Surrogate-model predictions for known or invented materials (not calculations):

- barium gold sulfide (BaAu$_{2}$S$_{4}$) (I4$_{1}$/a), absolute temperature 300 K: ML-r2SCAN volumetric specific heat at constant volume 1.54 MJ/(m³ K)
- LiNa$_{2}$PS$_{4}$ (P$\bar{1}$), absolute temperature 300 K: ML-r2SCAN volumetric specific heat at constant volume 1.72 MJ/(m³ K)
- Ba$_{3}$Ca$_{3}$B$_{4}$As$_{4}$P$_{4}$ (P$\bar{1}$), absolute temperature 300 K: ML-r2SCAN volumetric specific heat at constant volume 1.41 MJ/(m³ K)
- Hf$_{2}$Al$_{5}$Zn$_{3}$In$_{5}$Sn$_{5}$N$_{20}$ (P2$_{1}$), absolute temperature 300 K: ML-r2SCAN volumetric specific heat at constant volume 2.24 MJ/(m³ K)